A fitted model's guesses for real and hypothetical materials (not first-principles results).

[ML-r2SCAN shifted to the HSE06 gap] PbRb6F8 (space group R-3, #148): theoretical maximum power conversion efficiency of a 0.5 μm thick solar cell from direct absorption = 0 %
[ML-r2SCAN+rVV10 shifted to the HSE06 gap] CdSrRb12Br8Cl8 (space group C2, #5): theoretical maximum power conversion efficiency of a 0.5 μm thick solar cell from direct absorption = 0 %
[ML-r2SCAN shifted to the HSE06 gap+SOC] GaTeI (space group Pca21, #29): theoretical maximum power conversion efficiency of a 0.5 μm thick solar cell from direct absorption = 15 %
[ML-r2SCAN+rVV10 shifted to the HSE06 gap] Gd3AgP2Te2 (space group P-4m2, #115): theoretical maximum power conversion efficiency of a 0.5 μm thick solar cell from direct absorption = 17 %
[ML-r2SCAN+rVV10 shifted to the HSE06 gap] Zn2KRbI6 (space group R3, #146): theoretical maximum power conversion efficiency of a 0.5 μm thick solar cell from direct absorption = 0 %
[ML-r2SCAN+rVV10 shifted to the HSE06 gap] Ca5H4LiNO3S (space group P-1, #2): theoretical maximum power conversion efficiency of a 0.5 μm thick solar cell from direct absorption = 0 %
[ML-r2SCAN shifted to the HSE06 gap] Sm2O2Se (space group P-3m1, #164): theoretical maximum power conversion efficiency of a 0.5 μm thick solar cell from direct absorption = 0 %
[ML-r2SCAN+U+rVV10 shifted to the HSE06 gap] Rb2CoCl4 (space group P21/m): theoretical maximum power conversion efficiency of a 0.5 μm thick solar cell from direct absorption = 0 %
[ML-r2SCAN shifted to the HSE06 gap] BaHg2Xe5F22 (space group Fmmm): theoretical maximum power conversion efficiency of a 0.5 μm thick solar cell from direct absorption = 0 %
[ML-r2SCAN shifted to the HSE06 gap] Cu2Ge2O5 (space group Cc): theoretical maximum power conversion efficiency of a 0.5 μm thick solar cell from direct absorption = 18 %
[ML-r2SCAN+rVV10 shifted to the HSE06 gap] C16H14Mn2I2Se2 (space group P-1): theoretical maximum power conversion efficiency of a 0.5 μm thick solar cell from direct absorption = 0 %
[ML-r2SCAN+rVV10 shifted to the HSE06 gap] TaHTeSe (space group R3m, #160): theoretical maximum power conversion efficiency of a 0.5 μm thick solar cell from direct absorption = 10 %
[ML-r2SCAN shifted to the HSE06 gap] NbSbO4 (space group Cm, #8): theoretical maximum power conversion efficiency of a 0.5 μm thick solar cell from direct absorption = 0 %
[ML-r2SCAN shifted to the HSE06 gap] Fr2GeW3O12 (space group R-3m, #166): theoretical maximum power conversion efficiency of a 0.5 μm thick solar cell from direct absorption = 0 %
[ML-r2SCAN shifted to the HSE06 gap+SOC] BaNaB5O9 (space group P21/c, #14): theoretical maximum power conversion efficiency of a 0.5 μm thick solar cell from direct absorption = 0 %
[ML-r2SCAN shifted to the HSE06 gap] CsPbAsO4 (space group P21/m): theoretical maximum power conversion efficiency of a 0.5 μm thick solar cell from direct absorption = 0 %